Approximate values from a learned model for possibly hypothetical materials.

a two-layer ScPS4 slab was studied in ML-r2SCAN+rVV10 (remark: this method failed a lab check), where its interlayer separation energy equals 0.229 J m⁻².